## Mn (I-43m), Ru in dilute solid solution
ML-r²SCAN results
solution enthalpy referenced to the pure solute element: -0.7 eV

## Pd (Fm-3m), dilute Al solute
ML-r²SCAN results
solution enthalpy referenced to the pure solute element: -2.7 eV